Estimates for ideal, clean interfaces

CuZn(110) on Ta-terminated tantalum diboride (0001) by estimated r2SCAN+rVV10 (remark: this method has passed no lab check, and failed one on pairs that react) => W_sep 4 J/m²
strontium(0001)/potassium(100) by estimated r2SCAN+rVV10 => W_sep 0.4 J/m²
Pb(111) on Li3PO4(010) (lithiophosphate structure) by estimated r2SCAN+rVV10 (remark: this method failed a lab check: a work of adhesion's change between two substrates) => W_sep 0.3 J/m²
Co2FeSi(111)/Nb3Se4(11-20) by estimated r2SCAN+rVV10 => W_sep 2 J/m²
zirconium monotelluride (10-11)/zinc telluride (110) by estimated r2SCAN+rVV10 (remark: this method failed a lab check: work of separation) => W_sep 1.3 J/m²
nickel antimonide (10-10)/zirconium nitride (100) by estimated r2SCAN+rVV10 => W_sep 1.4 J/m²
Cu3Au(111) on Ti-terminated Ti2AlC(0001) by estimated r2SCAN+rVV10 (remark: this method has passed no lab check, and failed one on pairs that react) => W_sep 4.1 J/m²
niobium phosphide (001)/copper(100) by estimated r2SCAN+rVV10 => W_sep 3.6 J/m²
titanium aluminide (101)/titanium(0001) by estimated r2SCAN+rVV10 => W_sep 4.4 J/m²
P4/mmm SrNb4O6(001) on P-3m1 Ag2F(01-11) by estimated r2SCAN+rVV10 => W_sep 1.9 J/m²
nickel monoaluminide (110)/LaZn(100) by estimated r2SCAN+rVV10 => W_sep 2.5 J/m²
P-62m CaAgAs(10-10) on Cmc21 Cs2Se3(110) by estimated r2SCAN+rVV10 => W_sep 0.9 J/m²
diyttrium carbide (0001)/bismuth oxyselenide (112) by estimated r2SCAN+rVV10 (remark: this method failed a lab check: work of separation) => W_sep 3.5 J/m²
rhodium(110)/Hf2Te(001) by estimated r2SCAN+rVV10 => W_sep 3.2 J/m²
P63/mmc Ru(0001) on I4/mcm Ta2B(211) by estimated r2SCAN+rVV10 => W_sep 5.7 J/m²
indium arsenide (100)/rubidium fluoride (100) by estimated r2SCAN+rVV10 => W_sep 0.4 J/m²